README: all listed values are machine-learned estimates of what the stated method would give and should not be cited as calculations or measurements. Some random noise has been added.

Our estimated HSE06 estimate of the binding energy (drop in energy from two distant neutral defects to one neutral pair) for Al2O3 (R-3c) with an extra vanadium atom between lattice sites sitting right next to Ru on the Al sublattice is 3.25 eV.
Estimated HSE06 predicts the pair stabilization energy (energy saved by combining two neutral defects into a neutral complex) for a defect pair in ZrSiO4 (I41/amd) with the Ta_i defect next to an extra H atom between lattice sites to be 0.66 eV.
The estimated HSE06 defect binding energy (pair and separate parts all uncharged, positive means bound) for Au at an interstitial site immediately neighbouring N at an interstitial site in La2O3 is 2.1 eV.
Going by estimated HSE06, the pair binding energy (energy of the isolated neutral defects minus that of the neutral pair) for Se substituting for O next to one Ti atom in an interstitial position in orthorhombic Si2N2O should be about 0.4 eV.
The entry for a pair of adjacent defects in monolayer WS2 comprising a single Zn adatom and Nb at a site normally held by W records the estimated HSE06 neutral complex binding energy as 2.2 eV.
Estimated binding energy (separated minus paired, all defects neutral) for an empty As lattice site and the Zr_Ga substitutional defect on neighbouring sites in GaAs (estimated HSE06): 1.8 eV.
System: the nearest-neighbour pair of Ti on the Ga sublattice and a single C atom replacing Sb in GaSb (remark: all defects neutral); functional: estimated HSE06; binding energy: 1.5 eV.
The estimated HSE06 number for the neutral binding energy (referenced to the two isolated neutral defects, positive if pairing is favoured) of bixbyite In2O3 containing a single P atom replacing O and the O monovacancy as nearest neighbours is about 1.32 eV.
Within estimated HSE06, the pair binding energy (energy of the isolated neutral defects minus that of the neutral pair) for the 1NN complex of the C_As substitutional defect with the Li_i defect in zinc-blende BAs comes to 1.9 eV.
If estimated HSE06 is used for Na occupying one Mg site immediately neighbouring H substituting for O in rock-salt MgO (remark: all defects neutral), the resulting pairwise binding energy is 1.4 eV.
Density functional theory with estimated HSE06 puts the neutral-pair binding energy (positive when the pair is more stable than its separate neutral parts) for a single In atom replacing Al paired with Ag at an interstitial site at nearest-neighbour distance in Al2O3 (C2/m) at 0.93 eV.
With the estimated HSE06 functional, the association energy (energy released on pairing, with all species neutral) for one Ta atom in an interstitial position and substitutional Nb on the Al site in adjacent positions in the LaAlO3 (R-3c) lattice works out to 1.7 eV.
At the estimated HSE06 level, the pair binding energy (energy of the isolated neutral defects minus that of the neutral pair) for Ga2O3 containing the Re_Ga substitutional defect and the Sb-on-Ga substitution as nearest neighbours is about -0.4 eV.
Modelling the Cd-on-Zn substitution adjacent to an interstitial W atom in zinc-blende ZnS with estimated HSE06, one finds that the pair binding strength (energy by which the neutral pair lies below its separate neutral constituents) is 0.5 eV.
